Rough figures, taken from calculations and perturbed at random

Within approximate HSE06 hybrid DFT, B on Si's site next to C on Si's site in 4H-SiC (space group P63mc) is found to have a pair binding energy (positive means attraction) for B_{Si}⁰ + C_{Si}⁰ + h⁺ → (B_{Si}-C_{Si})⁺ of 0.66 eV.